Surrogate-model predictions

Pm-3n Nb3Pt(100) on Fm-3m LiI(100) by ML-predicted r²SCAN+rVV10 (remark: this method failed a lab check: work of separation) → separation work 0.89 J m-2
Fm-3m ScSe(100) on R-3m B6O(0001) by ML-predicted r²SCAN+rVV10 (remark: this method failed a lab check: work of separation) → separation work 2.21 J m-2
Pm-3m AuZn(110) on I4/mcm Zr2Si(211) by ML-predicted r²SCAN+rVV10 → separation work 3.11 J m-2
LaZn5(0001) (P6/mmm)/ZrTe2(0001) (P-3m1) junction by ML-predicted r²SCAN+rVV10 → separation work 0.85 J m-2
Fm-3m Tl2PtCl6(110) on F-43m AlAs(110) by ML-predicted r²SCAN+rVV10 → separation work 0.45 J m-2
WB2(0001) (P63/mmc)/GaSb(111)A (F-43m) junction by ML-predicted r²SCAN+rVV10 (remark: this method failed a lab check: work of separation) → separation work 2.79 J m-2
HoHg(100) (Pm-3m)/W2C(101) (Pbcn) junction by ML-predicted r²SCAN+rVV10 → separation work 3.95 J m-2
CoSn2(100) (I4/mcm)/Bi2Ru2O7(111) (Fd-3m) junction by ML-predicted r²SCAN+rVV10 → separation work 1.33 J m-2
I-43d Y2C3(110) on Fm-3m SrF2(110) by ML-predicted r²SCAN+rVV10 (remark: this method failed a lab check: work of separation) → separation work 1.4 J m-2
PrHg(110) (Pm-3m)/La2BiO2(103) (I4/mmm) junction by ML-predicted r²SCAN+rVV10 → separation work 1.28 J m-2
Pm-3m LaCd(110) on C2/c Ta2O5(100) by ML-predicted r²SCAN+rVV10 (remark: this method failed a lab check: work of separation) → separation work 1.44 J m-2
AlB2(10-11) (P6/mmm)/Ir(111) (Fm-3m) junction by ML-predicted r²SCAN+rVV10 → separation work 4.17 J m-2
PdGa(100) (P213)/K2PtCl6(100) (Fm-3m) junction by ML-predicted r²SCAN+rVV10 (remark: this method failed a lab check: work of separation) → separation work 0.47 J m-2
P4/nmm Ba2OTe(001) on Pbcn MgNb2O6(110) by ML-predicted r²SCAN+rVV10 → separation work 0.72 J m-2
SrRuO3(010) (Pnma)/BeTe(100) (F-43m) junction by ML-predicted r²SCAN+rVV10 (remark: this method failed a lab check: work of separation) → separation work 2.52 J m-2
MoO2(100) (P42/mnm)/Ti3AlC(100) (Pm-3m) junction by ML-predicted r²SCAN+rVV10 → separation work 2.75 J m-2